Estimated by a model fitted to DFT

When the 1NN complex of W substituting for Hf with Se at a site normally held by O in monoclinic HfO2 in P21/c is calculated with ML-predicted HSE06, the reaction energy gain for Se_O(+6) + W_Hf(+2) → Se_O–W_Hf(+8) is -2.07 eV. When the V_N-Na_i complex in wurtzite AlN in P63mc is calculated with ML-HSE06, the binding energy (positive if they attract) (v_N(-2) + Na_i(+1) + e⁻ → v_N–Na_i(-2)) is 2.83 eV. We ran ML-estimated HSE06 on the first-neighbour pair formed by the Zn-on-Si substitution and S on the O sublattice in low quartz (SiO2) and found that its binding energy (positive if they attract) (S_O(0) + Zn_Si(-1) → S_O–Zn_Si(-1)) is 2.37 eV. We ran ML-estimated HSE06 on a silicon atom at an interstitial site beside tin substituting for silicon in β-Si3N4 and found that its complex binding energy, Sn_Si(-2) + Si_i(-2) → Sn_Si–Si_i(-4) is -0.51 eV. When As in place of one Hf atom next to Sr in place of one Hf atom in Hf0.5Zr0.5O2 in hafnia's polar orthorhombic form, with Hf and Zr in alternate (001) planes is calculated with ML-predicted HSE06, the binding energy (positive if they attract) (between neutral defects) is 3.18 eV. We ran surrogate HSE06 on O on the Al sublattice and one Ni atom in an interstitial position side by side in θ-Al2O3 and found that its binding energy of the complex formed via O_Al(+1) + Ni_i(+1) → O_Al–Ni_i(+2) is 1.14 eV. We ran ML-estimated r2SCAN on Sb on the Ga site paired with a Ga vacancy carrying total charge -3 in β-Ga2O3 and found that its diffusion barrier is 2.28 eV. When Cl on C's site next to interstitial K in 4H-SiC is calculated with surrogate HSE06, the binding energy of the pair in charge state +1 is 0.59 eV. When molybdenum substituting for indium next to sulfur in place of one oxygen atom in bixbyite In2O3 is calculated with ML-HSE06, the energy released by the reaction Mo_In(+3) + S_O(+4) → Mo_In–S_O(+7) is -3.21 eV. When Ni on Ti's site next to Sc on Ti's site in rutile TiO2 is calculated with ML-HSE06, the binding energy (Fermi level at mid-gap) is -0.17 eV. We ran ML-estimated HSE06 on the Si_Zr-C_i pair in baddeleyite (ZrO2) (remark: shallow levels aren't counted) and found that its ε(+1/0) referenced to the valence band edge is 3.2 eV. We ran ML-estimated HSE06 on the C_Se-N_Se complex in zinc-blende ZnSe in F-43m (remark: shallow levels aren't counted) and found that its transition level for -2/-3 relative to the VBM is 1.41 eV. We ran ML-estimated HSE06 on the nearest-neighbour pair of one La atom in place of a host Ti atom and one Cr atom in an interstitial position in antiferrodistortive SrTiO3 and found that its defect-pair binding energy for La_Ti(0) + Cr_i(+3) → La_Ti–Cr_i(+3) is 0.23 eV. We ran ML-HSE06 on Pd in interstitial configuration in charge state 0 in zinc-blende GaP and found that its long-range migration barrier is 0.5 eV. We ran estimated HSE06 on S occupying one O site as a nearest neighbour of the C-on-O substitution in orthorhombic Si2N2O and found that its energy lowering upon pairing, C_O(-2) + S_O(0) → C_O–S_O(-2) is 0.53 eV. When the 1NN complex of Al occupying one In site with substitutional Cl on the P site in zinc-blende InP is calculated with estimated HSE06, the stabilization energy of the pair in Al_In(0) + Cl_P(+1) → Al_In–Cl_P(+1) is 0.1 eV. When interstitial B in the first coordination shell of Se substituting for N in c-BN is calculated with ML-predicted HSE06, the defect-pair binding energy for Se_N(+1) + B_i(0) → Se_N–B_i(+1) is 0.73 eV. When Hf on B's site next to interstitial As in cubic BAs in F-43m is calculated with ML-estimated HSE06, the binding energy of the neutral pair is 1.75 eV. We ran estimated r2SCAN on Mn interstitial [+1] in ZnO (wurtzite) and found that its diffusion barrier is 0.73 eV. We ran surrogate HSE06 on one Fe atom in an interstitial position and an extra Cl atom between lattice sites side by side in silicon and found that its binding energy associated with Cl_i(+1) + Fe_i(0) → Cl_i–Fe_i(+1) is 0.61 eV. When the Zn vacancy adjacent to the Cu-on-Zn substitution in zinc-blende ZnS is calculated with ML-HSE06, the binding energy (positive if they attract) (between neutral defects) is 0.52 eV. We ran ML-predicted HSE06 on a single Co interstitial in the first coordination shell of a single C atom replacing As in zinc-blende GaAs and found that its binding energy with the Fermi level at the valence band's top is 0.47 eV. When Ag on the Cd sublattice adjacent to S at a site normally held by Te in sphalerite-type CdTe is calculated with surrogate HSE06, the binding energy (positive if they attract) (Ag_Cd(0) + S_Te(0) → Ag_Cd–S_Te(0)) is 0.12 eV. When W occupying one Ca site immediately neighbouring Hf occupying one Ca site in fluorite CaF2 is calculated with ML-estimated HSE06 (remark: shallow levels aren't counted), the position of the +1/0 level above the VBM is 7.54 eV. When chlorine in place of one carbon atom next to a carbon vacancy in diamond (C) is calculated with ML-HSE06 (remark: shallow levels aren't counted), the distance of the 0/-1 level below the conduction band is 1.9 eV. We ran ML-estimated HSE06 on a Sc_Si substitution beside As at a Si site in zircon-type HfSiO4 (remark: shallow levels aren't counted) and found that its ε(-2/-4) − E_V is 6.81 eV. We ran ML-predicted HSE06 on the 1NN complex of a vacancy on the S sublattice with the Be_i defect in tungstenite (WS2) in P63/mmc (remark: shallow levels aren't counted) and found that its +1/0 ionization level above the VBM is 0.64 eV. We ran ML-predicted HSE06 on Sb in interstitial configuration in charge state 0 in AlAs (zinc-blende) and found that its migration energy is 0.83 eV. When the Cl_N-Hf_Ga complex in wurtzite GaN is calculated with estimated HSE06, the binding energy for all-neutral constituents is 0.17 eV. We ran ML-predicted HSE06 on a complex of Ga at a site normally held by Ge and K at an interstitial site at nearest-neighbour separation in germanium and found that its charge-conserving binding energy for Ga_Ge(-1) + K_i(+1) → Ga_Ge–K_i(0) is 0.42 eV. We ran ML-predicted HSE06 on a single C interstitial in the first coordination shell of an interstitial O atom in zinc-blende SiGe in F-43m (an ordered alloy) and found that its pair binding energy for a Fermi level at the conduction band's bottom is 0.86 eV.